At the ML model of a dielectric-dependent hybrid + spin-orbit coupling level, β-Al0.75Ga1.25O3/β-Al0.5In0.5GaO3, pseudomorphic on β-Ga2O3(−201) (remark: this method failed a lab check) shows an electron barrier from the first layer into the second of -0.49 eV.
At the ML-r²SCAN+rVV10 level, Ta13P2 (space group P-1) shows a shear modulus of 86 GPa.
At the ML-r²SCAN level, Gd2W3O12 (space group Ia-3d) shows a predicted band gap of 4.96 eV.
At the ML-r²SCAN level, a (001)-oriented surface of La2O3 (space group I41/amd) shows an ionization energy of 4.85 eV.
According to ML-GGA-PBEsol, Co2MgNi2U (space group Imm2) has a formation energy of -0.15 eV/atom.
At the ML-r²SCAN level, Hf2InSn4 (space group I4/mmm) shows a bulk modulus of 85 GPa.
At the ML-r²SCAN+rVV10 with HSE06 band edges level, orthorhombic bismuth vanadate (001) covered by hexagonal cobalt(0001) (remark: this method failed a lab check) shows an electron barrier of 0.54 eV.
According to ML-r²SCAN, AgCu3Ga4Rh2Sb (space group P4/nmm) has a shear modulus of 36.3 GPa.
According to ML-r²SCAN+rVV10, Li2Sr5Ca10Si4S18 (space group P3m1) has a mean electron effective mass of 0.54 m_e.
According to ML-r²SCAN+rVV10, I41/a BaWO4(001) on P63/mmc MoTe2(0001) (remark: this method failed a lab check) has a work of separation of 0.32 J/m².
At the ML model of a dielectric-dependent hybrid + spin-orbit coupling level, calcium stannate/Ba0.5Sr0.5Hf0.25Ti0.75O3, pseudomorphic on PbZr0.25Ti0.75O3(001) (remark: this method failed a lab check) shows an electron barrier from the first layer into the second of -0.53 eV.
According to ML-r²SCAN, Co2Fe2Ni7Sb7 (space group Cm) has a bulk modulus of 121 GPa.
At the ML-GGA-PBEsol level, TaN (space group Fm-3m) shows a phonon-limited resistivity at 300 K of 14.4 μΩ cm.
At the ML-r²SCAN level, amorphous As79Al21 oxide (remark: a learned potential made the glass) shows a formation energy of -2.10 eV/atom.
At the ML-DD-RSH-CAM level, a S_Zn center in ordered ZnSe0.75S0.25 (space group Pmn21) (remark: further charges may be stable) shows a transition level above valence band (+1/0) of 0.74 eV.
At the ML-r²SCAN level, BaCO5Ti (space group P-31m) shows an electronic permittivity by r2SCAN of 3.81.
According to ML-r²SCAN, pyrochlore O7V2Y2 has a shear modulus of 97 GPa.
At the ML-r²SCAN level, KNiNp2S4 (space group Cmcm) shows a predicted band gap of 0.00 eV.
At the ML-r²SCAN with hybrid band edges level, amorphous Sc0.9Hf0.1O1.55 on GaN (remark: a learned potential made the glass; this method failed a lab check) shows an electron barrier of 1.70 eV.
According to ML-r²SCAN, CGePd3 (space group Cmcm) has a phonon-limited resistivity at 300 K of 32.2 μΩ cm.
At the ML-r²SCAN+rVV10 level, amorphous Al46Hf44Si10 oxide (remark: a learned potential made the glass) shows a density of 6.28 g/cm³.
At the ML-r²SCAN+rVV10 level, Re(0001) on Al-ended AlB2(10−14) (aluminium diboride structure) (remark: this method failed a lab check) shows a work of separation of 3.76 J/m².
According to ML-r²SCAN+rVV10 with HSE06 band edges, bismuth ferrite (11-20) covered by monoclinic molybdenum dioxide (10-1) (remark: this method failed a lab check) has an electron barrier of 1.11 eV.
According to ML-r²SCAN, the (0001) surface of Fe3GePo2 (space group P63/mmc) has a work function of 4.14 eV.
According to ML-r²SCAN, CaSnO3 (space group R-3m) has a bulk modulus of 127 GPa.
According to ML-r²SCAN+rVV10, Sb4Si4Sn3Te8Zn3 (space group P-1) has a mean electron effective mass of 0.36 m_e.
According to ML-r²SCAN+rVV10, the (010) surface of Ba2CdAs2 (space group Cmc21) (from the bulk band edges) has an ionization energy of 2.95 eV.
According to ML-HSE06 + spin-orbit coupling, AlP0.5625Sb0.4375/Al0.8125Ga0.1875As0.875Sb0.125 on GaAs(001) (remark: this method failed a lab check) has a hole barrier from the first layer into the second of 0.19 eV.
At the ML-r²SCAN with HSE06 band edges level, MgIn on AlSb(001) (remark: this method failed a lab check) shows an electron barrier of 0.83 eV.
At the ML-r²SCAN level, B4LiO12ScSr3 (space group P21/c) shows a formation energy of -2.86 eV/atom.
According to ML-r²SCAN+rVV10 with HSE06 band edges, a film of tin telluride (100) on SrMg2N2(10-11) has a valence offset (film less substrate) of 0.94 eV.
At the ML-r²SCAN+rVV10 level, ordered SnTe0.5Se0.25S0.25 (space group Fmm2) shows a predicted band gap of 0.00 eV.